ML-r²SCAN+U shifted to the HSE06 gap gives Fe3Nb3La3Ca2SrO18 in P21/m an estimated excess of the optical onset over the energy gap of 0.40 eV.
ML-r²SCAN+rVV10 shifted to the HSE06 gap predicts that Bi3RbS5 in Pnma has a n_∞ of 3.1.